Output of a DFT surrogate for known or invented materials.

Calculations on CaSe6O13 (R-3) with ML-DFT-r2SCAN yield a static ε_r of 13.3.
Calculations on C12H18O5 (Pc) with ML-DFT-r2SCAN yield a static ε_r of 3.67.
Calculations on PdPtS2 (Pmmm) with ML-DFT-r2SCAN yield a static ε_r of 15.4.
Calculations on K6CdO4 (P6_3mc) with ML-DFT-r2SCAN yield a static ε_r of 8.8.
Calculations on Cs2PbCu(NO2)6 (Fmmm) with ML-r2SCAN and HSE06 yield a static ε_r of 9.6.
Calculations on Bi4Ti3O12 (R-3) with ML-DFT-HSE06 yield a static ε_r of 101.
With ML-DFT-r2SCAN, we obtain for Sr2Zr5ZnSi3O19 (Fddd) a static ε_r of 18.0.
With ML-r2SCAN+U and HSE06, we obtain for BaLu2Fe2O7 (P4_2/mcm) a static ε_r of 24.2.
Calculations on C7H4ClFO (P2_1/c) with ML-r2SCAN and r2SCAN+rVV10 yield a static ε_r of 3.93.
Calculations on Ag2As2O7 (C2/m) with ML-r2SCAN and HSE06 yield a static ε_r of 10.1.
Calculations on Ag2Be2TeO6 (C2/m) with ML-DFT-r2SCAN yield a static ε_r of 7.3.
With ML-r2SCAN and HSE06, we obtain for Zn4CoS5 (C2/m) a static ε_r of 9.3.
Calculations on MgAl7V7Cr14S43 (P2_1/c) with ML-r2SCAN and r2SCAN+rVV10 yield a static ε_r of 13.1.
Calculations on Ca3Sr9Al4O16F4 (Cm) with ML-DFT-r2SCAN yield a static ε_r of 16.0.
With ML-DFT-r2SCAN, we obtain for YAl2VO7 (P21/c) a static ε_r of 12.2.
With ML-r2SCANh, we obtain for Ca2Mg3Zn3Te8 (I-42m) a static ε_r of 8.3.
Calculations on Y3NO3 (Cmm2) with ML-DFT-r2SCAN yield a static ε_r of 19.1.
Calculations on Na2TaNbO4 (P-3m1) with ML-r2SCAN, with HSE06's ε∞ yield a static ε_r of 10.5.
With ML-r2SCAN+U and HSE06, we obtain for Mg11Ti4O16 (C2) a static ε_r of 12.8.
With ML-DFT-r2SCAN, we obtain for BiGa3(BO3)4 (R32) a static ε_r of 14.5.
Calculations on MgSnAs2 (I-42d) with ML-HSEsol yield a static ε_r of 11.4.
With ML-DFT-HSE06, we obtain for Be6GeO8 (Fm-3m) a static ε_r of 8.5.
Calculations on Sr3CaZrGa4O12 (C2/c) with ML-DFT-r2SCAN yield a static ε_r of 13.7.
Calculations on BiMgO(PO4) (P21/c) with ML-DFT-r2SCAN yield a static ε_r of 12.6.